Surrogate-model predictions

α-quartz SiO2, extra, interstitial sodium atom beside substitutional phosphorus on the silicon sublattice by estimated HSE06 → complex binding energy, P_Si(-1) + Na_i(+1) → P_Si–Na_i(0) 1.98 eV
zinc-blende CdTe, +1 state of Zr atom at an interstitial site by ML-estimated r2SCAN → kinetic barrier to long-range diffusion 1.3 eV
diamond, Cl on the C sublattice as a nearest neighbour of the Li interstitial by surrogate HSE06 (remark: shallow levels aren't counted) → charge transition level (-1/-2) below the conduction band minimum 0.17 eV
Si2N2O in Cmc21, migration of interstitial In, orthorhombic, charge +3 by surrogate r2SCAN → migration energy 0.93 eV
wurtzite ZnO in P63mc, complex of beryllium substituting for zinc and the oxygen vacancy by ML-estimated HSE06 → binding energy in the neutral charge state -0.2 eV
wurtzite GaN, -2 state of substitutional Mo on the Ga sublattice diffusing with a Ga vacancy by estimated r2SCAN → migration energy 2.74 eV
zinc-blende GaAs, O_As-Se_As complex by ML-estimated HSE06 → binding energy (positive if they attract) (Fermi level at the conduction band's bottom) 0.71 eV
α-quartz GeO2 in P3121, Ga at a site normally held by Ge directly beside one P atom in place of a host Ge atom by surrogate HSE06 (remark: shallow levels aren't counted) → location of ε(+1/0) above the valence band edge 0.72 eV
bixbyite In2O3 in Ia-3, nearest-neighbor pair of a C_i interstitial and Se on the O site by ML-HSE06 → binding energy evaluated at the host's own trapped hole's level -3.93 eV
rhombohedral LaAlO3, Fe on La's site next to a vacancy of La by estimated HSE06 (remark: shallow levels aren't counted) → ε(+2/+1) above the valence band maximum 0.18 eV
theta-Al2O3 in C2/m, Y_Al-Y_Al complex by ML-predicted HSE06 → defect-pair binding energy for Y_Al(0) + Y_Al(+1) → Y_Al–Y_Al(+1) 0.13 eV
ZrO2, Be(Zr) diffusing via V(Zr) with charge -6, monoclinic by surrogate r2SCAN → rate-limiting migration barrier 1.85 eV
diamond cubic Si in Fd-3m, Sn_Si substitutional defect with the Pd-on-Si substitution as its nearest neighbour by ML-estimated HSE06 → binding energy (positive if they attract) (Fermi level at the valence band's top) 0.24 eV
zinc-blende SiGe in F-43m, nearest-neighbor pair of a C interstitial and substitutional Ru on the Si sublattice, an ordered alloy by ML-estimated HSE06 → energy lowering upon pairing, Ru_Si(0) + C_i(-1) → Ru_Si–C_i(-1) 1.32 eV
SiC in F-43m, Ru migration by the interstitial mechanism, 3C, charge +1 by ML-HSE06 → migration barrier 2.16 eV
monoclinic HfO2 in P21/c, Ni interstitial immediately neighbouring one Mn atom in an interstitial position by ML-estimated HSE06 (remark: shallow levels aren't counted) → transition level above valence band (+4/+3) 1.73 eV
bixbyite Sc2O3, extra, interstitial potassium atom beside a copper atom at an interstitial site by ML-predicted HSE06 → binding energy (positive if they attract) (Cu_i(+3) + K_i(+1) → Cu_i–K_i(+4)) -0.56 eV
CaF2 in Fm-3m, In_i carrying total charge +1, fluorite-type by ML-predicted r2SCAN → activation energy for migration 1.24 eV
2H-AlN, Li at an Al site next to a Ta_Al substitution by ML-estimated HSE06 → energy gain upon Li_Al(-2) + Ta_Al(+1) → Li_Al–Ta_Al(-1) 1.38 eV
zircon, ZrSiO4, mobile interstitial Pt in charge state +2 by surrogate r2SCAN → rate-limiting migration barrier 1.06 eV
β-Si3N4, P on interstitial sites in charge state +3 by ML-predicted HSE06 → activation energy for migration 0.65 eV
diamond-cubic Ge in Fd-3m, Fe interstitial and Ga at a site normally held by Ge side by side by ML-HSE06 → binding energy for Ga_Ge(-1) + Fe_i(+1) + h⁺ → Ga_Ge–Fe_i(+1) 0.53 eV
beta-Ga2O3 in C2/m, P occupying one O site directly beside an extra O atom between lattice sites by ML-predicted HSE06 → energy gain upon P_O(-1) + O_i(0) → P_O–O_i(-1) 1.11 eV
zinc-blende ZnSe in F-43m, nearest-neighbour pair of Hf on the Zn sublattice and a single Te atom replacing Se by ML-HSE06 → complex binding energy, Hf_Zn(+2) + Te_Se(0) → Hf_Zn–Te_Se(+2) 0.12 eV